Surrogate-model predictions

Crystal	Symmetry	Case	Functional	Stabilization energy of the pair in Nb_Hf(-1) + Co_i(-1) → Nb_Hf–Co_i(-2) [eV]
monoclinic HfO2	P21/c	Nb on Hf's site next to interstitial Co	estimated HSE06	0.26